These calculated values have been blurred a little, so none is exact

Within approximate HSE06 hybrid DFT, the ($\mathrm{N_{O}}$ + $\mathrm{Sn_{Si}}$) complex in low quartz (silica) (remark: the host may rearrange around N_O–Sn_Si(+3); N_O–Sn_Si(+3) may not be converged; the host may rearrange around N_O–Sn_Si(+2)) is found to have a (+3/+2) level's depth below the conduction band minimum of 7.79 eV.